All values below are estimates from a machine-learned model of what the named method would give, not calculations or measurements. Some random noise has been added.

The value we adopt for the ML-predicted DFT-r2SCAN segregation energy per dopant atom of a single Fe interstitial at the boundary between germanium (110) and a film of Lu₃Si₅ (remark: an idealized interface) is -3.3 eV.
[ML-predicted DFT-r2SCAN] The segregation energy for scandium monosilicide (CrB type) on germanium (100) with an interstitial Sc atom at the interface (remark: an idealized interface) is about -2.6 eV.
With ML-predicted DFT-r2SCAN, the segregation energy (final minus initial energy as the dopant leaves the semiconductor interior for the best interface site) for a single Sn atom replacing Si at the interface between Be₅Au (relaxed from COD 1510596) and silicon (100) (remark: an idealized interface) is about -0.3 eV.
Property: interface segregation energy (referenced to the dopant inside the semiconductor, negative if the best interface site attracts it); system: the S interstitial at an interface site in the amorphous Lu₀.₈Nb₀.₂O₁.₇/germanium (100) stack (remark: an idealized interface; a learned potential made the glass); ML-predicted DFT-r2SCAN value: -2.0 eV.
Going by ML-predicted DFT-r2SCAN, the interfacial dopant segregation energy for Ti at an interstitial site where europium disilicide meets SiGe (100) (remark: an idealized interface) should be -1.9 eV.
The ML-predicted DFT-r2SCAN minimum segregation energy (interface minus semiconductor interior, at the most favourable site) for an extra B atom between lattice sites at the interface between platinum and silicon (110) (remark: an idealized interface) is -4.0 eV.
With ML-predicted DFT-r2SCAN, the dopant segregation energy for Ti₂In₅ on silicon (100) with the Sb-on-Si substitution at the interface (remark: an idealized interface) is -0.58 eV.
The short answer is that the ML-predicted DFT-r2SCAN best-site segregation energy (interface minus semiconductor interior) for the Mn_i defect where lanthanum monosilicide meets germanium (100) (remark: an idealized interface) is about -2.01 eV.
